Estimates from a network trained on simulations for materials that may not exist (not calculations):

| Formula | Functional | Remark | Young's modulus [GPa] |
|---|---|---|---|
| non-crystalline (TiO2)0.591(P2O5)0.258(SiO2)0.151 | ML-r2SCAN+rVV10 | a learned potential made the glass | 70 |